These calculated values have been blurred a little, so none is exact

Q: What does approximate HSE06 give for Zr in place of one Al atom in wurtzite AlN in P63mc?
A: The distance of the +1/0 level below the conduction band is 1.05 eV.